All results below come from a machine-learned surrogate that estimates what the named method would give; none is a calculation or measurement. Some random noise has been added.

We report the ML-estimated HSE06 hybrid DFT pairing energy for neutral defects (> 0 is attractive) for C on Ge's site next to Na on Ge's site in diamond-cubic Ge (Fd-3m) as 1.6 eV.
Based on ML-estimated HSE06 hybrid DFT, the interstitial trapping energy (energy before capture minus energy after, neutral charge states throughout) for the complex formed when interstitial tantalum joins a vacancy whose nearest neighbours include two Si in diamond-cubic germanium is estimated at about 3.9 eV.
The ML-estimated HSE06 hybrid DFT data give the association energy (positive means attraction) for neutral pair from neutral constituents for a Sb_Ge-Se_Ge pair in diamond-cubic germanium (#227) as 1.07 eV.
Property: association energy (neutral defects, energy released on pairing); system: a vacancy of Ge next to W on Si's site in zinc-blende SiGe (F-43m, an ordered alloy); ML-estimated HSE06 hybrid DFT value: about 2.2 eV.
Going by ML-estimated HSE06 hybrid DFT, the total binding energy for a single GaNV defect in diamond cubic Si (remark: all defects neutral) should be 3.94 eV.
The table lists the ML-estimated HSE06 hybrid DFT complex binding energy (> 0 is attractive) for neutral pair from neutral constituents for a complex of a Bi substitutional and Mo at an interstitial site in diamond cubic Si as 0.54 eV.
If ML-estimated HSE06 hybrid DFT is used for a complex of one vacancy and three Zn on adjoining lattice sites in diamond cubic Si (Fd-3m) with an extra sodium atom between lattice sites attached, the resulting sequential binding energy (energy with which the preformed neutral cluster holds one further neutral interstitial) is 2.6 eV.
For diamond cubic Si (Fd-3m) containing the tungsten interstitial attached to a vacancy decorated with two P on adjacent substitutional sites, ML-estimated HSE06 hybrid DFT gives the incremental binding energy (separate cluster and interstitial minus the combined complex, all neutral) as about 2.6 eV.
Within the ML-estimated HSE06 hybrid DFT approximation, the binding energy of the complex for neutral defects (energy released on pairing) for Fe on Si's site next to Te on Si's site in diamond cubic Si (Fd-3m) takes the value 2.3 eV.
